# ML estimates for possibly hypothetical materials

| compound | space group | system | method | result |
|---|---|---|---|---|
| (10-1) monoclinic Y<sub>4</sub>ScN<sub>5</sub> surface | C2/m | - | ML-RPBE | adsorption energy of CO by RPBE -1.15 eV |
| (001) monoclinic ordered Zn<sub>0.5</sub>Hg<sub>0.5</sub>Bi<sub>2</sub> surface | C2/m | - | an ML model of the study of adsorption in HSE06+D4 (starting from r2SCAN's structures) | adsorption energy of H2O by HSE06+D4 -0.25 eV |
| (24-1) monoclinic NaLiZn<sub>3</sub>O<sub>4</sub> surface | Cm | - | ML-DFT-r2SCAN | adsorption energy of F by r2SCAN 0.54 eV |
| In3Sb2 | Ibam | (010) surface | an ML model of the study of adsorption in HSE06 (starting from r2SCAN's structures) | adsorption energy of H by HSE06 0.33 eV |
| Hf2Mn4W2N5 | P-6m2 | (20-21) surface | ML-DFT-r2SCAN | adsorption energy of S by r2SCAN -3.02 eV |
| (221) triclinic SrIn<sub>7</sub>Sn<sub>4</sub> surface | P-1 | - | ML-DFT-r2SCAN | adsorption energy of O by r2SCAN -0.31 eV |
| (100) tetragonal SiIr<sub>2</sub>O<sub>6</sub> surface | P4<sub>2</sub>/mnm | - | ML-RPBE | adsorption energy of Cl by RPBE -0.36 eV |
| (100) cubic RhAsS surface | P2<sub>1</sub>3 | - | an ML model of the study of adsorption in HSE06+D4 (starting from r2SCAN+rVV10's structures) | adsorption energy of S by HSE06+D4 -0.42 eV |
| (001) tetragonal SbY<sub>2</sub>Bi<sub>20</sub>Cu<sub>12</sub>O<sub>24</sub>Se<sub>10</sub> surface | P4mm | - | ML-DFT-r2SCAN | adsorption energy of CO by r2SCAN -0.78 eV |
| (110) orthorhombic LaPtGe<sub>2</sub> surface | Cmcm | - | ML-RPBE | adsorption energy of N by RPBE -0.01 eV |
| NbMoMn3P5 | P-6m2 | (10-10) surface | ML-RPBE | adsorption energy of S by RPBE -1.42 eV |
| (100) orthorhombic Ta<sub>2</sub>Pd<sub>8</sub>WC<sub>2</sub> surface | Cmmm | - | an ML model of the study of adsorption in HSE06 (starting from r2SCAN's structures) | adsorption energy of H by HSE06 -0.66 eV |
| (101) tetragonal ordered Ir<sub>3</sub>Sn<sub>0.5</sub>Si<sub>0.5</sub> surface | P4/mmm | - | ML-RPBE | adsorption energy of H by RPBE -0.47 eV |
| (201) monoclinic LaGa<sub>6</sub> surface | C2/m | - | ML-RPBE | adsorption energy of O by RPBE -0.63 eV |
| (001) monoclinic Cd<sub>2</sub>Ga<sub>2</sub>Te<sub>5</sub> surface | C2 | - | ML-DFT-r2SCAN | adsorption energy of O by r2SCAN 1.50 eV |
| (102) monoclinic Ni<sub>3</sub>IrSi<sub>4</sub> surface | Pm | - | ML-RPBE | adsorption energy of C by RPBE 2.89 eV |